formula  functional  remark  electron barrier [eV]
Si–a-Pb0.9Nb0.1O2.05 interface  ML-r2SCAN with hybrid band edges  a learned potential made the glass; this method failed a lab check  0.21
GaN–a-Tb0.7Zr0.3O1.65 interface  ML-r2SCAN with hybrid band edges  a learned potential made the glass; this method failed a lab check; 4f levels left out  1.46
amorphous Zr0.9Zn0.1O1.9 on 4H-SiC  ML-r2SCAN with hybrid band edges  a learned potential made the glass; this method failed a lab check  0.33
GaAs–a-Hf0.7La0.3O1.85 interface  ML-r2SCAN with hybrid band edges  a learned potential made the glass; this method failed a lab check  2.09
ML MoSe2–a-Hf0.6La0.4O1.8 interface  ML-r2SCAN with hybrid band edges  a learned potential made the glass; this method failed a lab check  2.81
ML MoSe2–a-Hf0.6P0.4O1.6N0.4 interface  ML-r2SCAN with hybrid band edges  a learned potential made the glass; this method failed a lab check  1.86
4H-SiC–a-Ta0.7In0.3O2.2 interface  ML-r2SCAN with hybrid band edges  a learned potential made the glass; this method failed a lab check  0.05
InAs–a-Pr0.8Mg0.2O1.4 interface  ML-r2SCAN with hybrid band edges  a learned potential made the glass; this method failed a lab check; 4f levels left out  3.14
amorphous In2Te3 on 4H-SiC  ML-r2SCAN with hybrid band edges  a learned potential made the glass; this method failed a lab check  0.08
ML MoSe2–a-Al0.6Y0.4O1.5 interface  ML-r2SCAN with hybrid band edges  a learned potential made the glass; this method failed a lab check  2.42
amorphous Y0.7Nb0.3O1.8 on In2AsP  ML-r2SCAN with hybrid band edges  a learned potential made the glass; this method failed a lab check  2.43
GaN–a-Sc0.7Zn0.3O1.35 interface  ML-r2SCAN with hybrid band edges  a learned potential made the glass; this method failed a lab check  1.24
GaN–a-Al0.8P0.2O1.5 interface  ML-r2SCAN with hybrid band edges  a learned potential made the glass; this method failed a lab check  3.28
amorphous Ge0.6Sn0.4O1.6 on GaN  ML-r2SCAN with hybrid band edges  a learned potential made the glass; this method failed a lab check  -0.38
GaN–a-Sc0.8Y0.2O1.29N0.14 interface  ML-r2SCAN with hybrid band edges  a learned potential made the glass; this method failed a lab check  1.50
amorphous Al0.6Si0.4O1.03N0.44 on monolayer MoS2  ML-r2SCAN with hybrid band edges  a learned potential made the glass; this method failed a lab check  2.20
InP–a-Be0.7Si0.3O1.3 interface  ML-r2SCAN with hybrid band edges  a learned potential made the glass; this method failed a lab check  4.06
4H-SiC–a-La0.6B0.4O1.5 interface  ML-r2SCAN with hybrid band edges  a learned potential made the glass; this method failed a lab check  1.08
GaN–a-Tb0.9Ta0.1O1.37N0.15 interface  ML-r2SCAN with hybrid band edges  a learned potential made the glass; this method failed a lab check; 4f levels left out  1.40
ML MoS2–a-Sr0.8Zr0.2O1.2 interface  ML-r2SCAN with hybrid band edges  a learned potential made the glass; this method failed a lab check  3.27
GaN–a-Al0.8Sn0.2O1.6 interface  ML-r2SCAN with hybrid band edges  a learned potential made the glass; this method failed a lab check  0.82
amorphous Hf0.9Sr0.1O1.63N0.18 on InGaAs2  ML-r2SCAN with hybrid band edges  a learned potential made the glass; this method failed a lab check  2.72
GaP–a-Zr0.8Sr0.2O1.8 interface  ML-r2SCAN with hybrid band edges  a learned potential made the glass; this method failed a lab check  1.16
SiGe–a-ZrO2 interface  ML-r2SCAN with hybrid band edges, after melting in r2SCAN  this method failed a lab check  1.46
amorphous Ga0.7Si0.3O1.41N0.16 on GaN  ML-r2SCAN with hybrid band edges  a learned potential made the glass; this method failed a lab check  1.25
GaN–a-AlYO3 interface  ML-r2SCAN with hybrid band edges  a learned potential made the glass; this method failed a lab check  1.90
4H-SiC–a-Hf0.6Pr0.4O1.8 interface  ML-r2SCAN with hybrid band edges  a learned potential made the glass; this method failed a lab check; 4f levels left out  0.54
amorphous Si0.7Ta0.3O2.15 on monolayer WSe2  ML-r2SCAN with hybrid band edges  a learned potential made the glass; this method failed a lab check  0.98
4H-SiC–a-Al0.8Ge0.2O1.5 interface  ML-r2SCAN with hybrid band edges  a learned potential made the glass; this method failed a lab check  0.61
Si–a-Ga0.6Hf0.4O1.7 interface  ML-r2SCAN with hybrid band edges  a learned potential made the glass; this method failed a lab check  0.40
InGaAs2–a-Tm0.9Nb0.1O1.6 interface  ML-r2SCAN with hybrid band edges  a learned potential made the glass; this method failed a lab check; 4f levels left out  2.58
ML MoS2–a-La0.6Al0.4O1.5 interface  ML-r2SCAN with hybrid band edges  a learned potential made the glass; this method failed a lab check  3.54